{"formula": "(110)-oriented orthorhombic Co2B3N2 surface", "sg": "Cmmm", "xc": "ML-DFT-r2SCAN", "E_vac − E_F [eV]": 4.78}
{"formula": "tetragonal AlTlInS4 (aluminum thallium indium sulfide)", "sg": "I4/mcm", "case": "(100) facet", "xc": "ML-DFT-PBEsol", "E_vac − E_F [eV]": 5.74}
{"formula": "(101)-oriented monoclinic Ba4TeSeI2 surface", "sg": "P2/m", "xc": "ML-r²SCAN+rVV10", "E_vac − E_F [eV]": 2.17}
{"formula": "Zr5Sn3Si2", "sg": "R-3m", "case": "(01-12) surface", "xc": "ML-DFT-r2SCAN", "E_vac − E_F [eV]": 4.13}
{"formula": "AlHf9N12", "sg": "C2/m", "case": "(10-2) surface", "xc": "ML-DFT-r2SCAN", "E_vac − E_F [eV]": 2.70}
{"formula": "(103)-oriented tetragonal intermetallic LaZrRu2 surface", "sg": "P4/mmm", "xc": "ML-r²SCAN+rVV10", "E_vac − E_F [eV]": 3.22}
{"formula": "(10-14)-oriented rhombohedral intermetallic Rh2CuSn4 surface", "sg": "R-3m", "xc": "ML-r²SCAN+rVV10", "E_vac − E_F [eV]": 4.44}
{"formula": "(110)-oriented orthorhombic intermetallic Ni2Pt surface", "sg": "Immm", "xc": "ML-DFT-r2SCAN", "E_vac − E_F [eV]": 5.05}
{"formula": "PdBi2", "sg": "Pbca", "case": "(001) surface", "xc": "ML-r²SCAN+rVV10", "E_vac − E_F [eV]": 4.23}
{"formula": "(110)-oriented cubic intermetallic Cu3Ga surface", "sg": "Pm-3m", "xc": "ML-r²SCAN+rVV10", "E_vac − E_F [eV]": 4.62}
{"formula": "As7Pb3O2", "sg": "Cmmm", "case": "(010) surface", "xc": "ML-DFT-r2SCAN", "E_vac − E_F [eV]": 4.24}
{"formula": "ScRh", "sg": "Pm-3m", "case": "(100) surface", "xc": "ML-DFT-PBEsol", "E_vac − E_F [eV]": 3.62}